In place of calculations or measurements, all entries below give a machine-learned model's estimate of what the named method would yield. Some random noise has been added.

For a system consisting of the vacancy-dopant cluster S3V in diamond-cubic germanium with interstitial Na attached, the surrogate HSE06 incremental binding energy (separate cluster and interstitial minus the combined complex, all neutral) is 2.15 eV.
Density functional theory with surrogate HSE06 puts the complex binding energy for neutral defects (energy cost of separating the pair) for the (C_i + Cr_Ti) complex in anatase TiO2 at 1.2 eV.
According to surrogate HSE06, the E_b for neutral pair from neutral constituents (positive if bound) for Mg on Ge's site next to interstitial Ag in diamond-cubic Ge (Fd-3m) equals about 2.1 eV.
For a Cl–Ge defect pair (Cl_{O}–Ge_{Al}) in corundum (Al2O3), the binding energy of the complex (neutral defects, positive if bound) at the surrogate HSE06 level of theory is 0.39 eV.
Property: interface segregation energy; system: a single Mo interstitial at the interface that Ge(110) forms with ErSi (remark: an idealized interface); surrogate r2SCAN value: -2.9 eV.
With exchange and correlation described by surrogate r2SCAN, the bulk-to-interface transfer energy (dopant energy at the best interface site minus that in the semiconductor) for an interface between Ni$_3$Ge and SiGe(100) containing a substitutional As atom (remark: an idealized interface) is about -0.9 eV.
